Approximate values: calculated results with some random noise added.

Here the upper bound on the migration barrier (within the (0 0 1) plane) for S<sub>i</sub> migration in indium gallium zinc oxide (P2/m, No. 10, ordered crystalline, q = +2) is given by approximate r2SCAN as about 1.91 eV.
Entry for Br<sub>i</sub> migration in yttrium oxide fluoride (R-3m, No. 166, rhombohedral, q = -1) (remark: In r2SCAN a form with the displaced host atom further from the guest, or the host further rearranged, lies up to 0.3 eV below the lowest compact form): approximate r2SCAN upper bound on the migration barrier (in all three dimensions) = 2.72 eV.
Within approximate r2SCAN, the upper bound on the migration barrier (in all three dimensions) for S<sub>i</sub> migration in germanium oxide (P4<sub>2</sub>/mnm, No. 136, rutile, q = +2) comes to about 2.83 eV.
Within the approximate r2SCAN approximation, the upper bound on the migration barrier (in all three dimensions) for vacancy-assisted diffusion of substitutional silicon on cobalt sites in cobalt metal (P6<sub>3</sub>/mmc, No. 194, hcp) takes the value 0.39 eV.
The upper bound on the migration barrier (in all three dimensions) that approximate r2SCAN assigns to H<sub>i</sub> migration in aluminium oxide (C2/m, No. 12, θ-phase, q = -1) is 1.93 eV.
In the case of Pt<sub>i</sub> migration in ordered Hf<sub>0.5</sub>Zr<sub>0.5</sub>O<sub>2</sub> (Pc, No. 7, ordered ferroelectric, q = +2), the upper bound on the migration barrier (within the (0 1 0) plane) from approximate r2SCAN is about 2.61 eV.
Result for N<sub>i</sub> migration in lithium metatantalate (R3c, No. 161, rhombohedral, q = +3), approximate r2SCAN level, upper bound on the migration barrier (in all three dimensions): 1.4 eV.
With exchange and correlation described by approximate r2SCAN, the upper bound on the migration barrier (in all three dimensions) for Au migration by the interstitial mechanism in InGaZnO4 (P2/m, ordered crystalline, charge +1) (remark: r2SCAN's barrier changed by +0.31 eV from the smaller supercell to the larger, so it may not be converged in the cell's size) is 3.06 eV.
[approximate r2SCAN] The upper bound on the migration barrier (in all three dimensions) for C<sub>i</sub> migration in yttrium(III) fluoride (Pnma, No. 62, orthorhombic, q = +4) is 2.5 eV.
The upper bound on the migration barrier (in all three dimensions) for vacancy-assisted diffusion of substitutional indium on tantalum sites in tantalum(III) nitride (P-6m2, No. 187, WC-type), according to approximate r2SCAN, is about 4.25 eV.
At the approximate r2SCAN level, the upper bound on the migration barrier (in all three dimensions) for F<sub>i</sub> migration in molybdenum(IV) sulfide (P6<sub>3</sub>/mmc, No. 194, bulk 2H, q = -1) (remark: r2SCAN's barrier changed by -0.11 eV from the smaller supercell to the larger, so it may not be converged in the cell's size) is 3.48 eV.
For the upper bound on the migration barrier (in all three dimensions) for Ca<sub>i</sub> migration in hafnium dioxide (P2<sub>1</sub>/c, No. 14, monoclinic, q = +2), the approximate r2SCAN value is about 3.43 eV.
According to approximate r2SCAN, the upper bound on the migration barrier (in all three dimensions) for Ti migration by the interstitial mechanism in LaAlO3 (R-3c, rhombohedral, charge +2) (remark: At the highest saddle the closed shell isn't the lowest electronic state; If the spin changes on the way, to 2 unpaired electrons, the barrier in r2SCAN could be as low as 0.64 eV; If the spin changes on the way, to 2 unpaired electrons, the barrier in HSE06 could be as low as 0.59 eV) equals 1.4 eV.
When Co migration by the interstitial mechanism in SiC (P63mc, 4H, charge +1, unpaired electrons: 2) is treated with approximate r2SCAN, the upper bound on the migration barrier (in all three dimensions) is 2.60 eV.
Going by approximate r2SCAN, the upper bound on the migration barrier (in all three dimensions) for Sn<sub>i</sub> migration in zirconium(IV) silicate (I4<sub>1</sub>/amd, No. 141, zircon-type, q = 0) should be about 1.7 eV.
The short answer is that the approximate r2SCAN upper bound on the migration barrier (in all three dimensions) for K migration by the interstitial mechanism in HfZrO4 (Pc, ordered ferroelectric, charge +1) is about 2.52 eV.
When Hf migration by the interstitial mechanism in Ga2O3 (C2/m, β-phase, charge +4) (remark: In r2SCAN a form with the displaced host atom further from the guest, or the host further rearranged, lies up to 0.4 eV below the lowest compact form) is treated with approximate r2SCAN, the upper bound on the migration barrier (in all three dimensions) is about 1.7 eV.
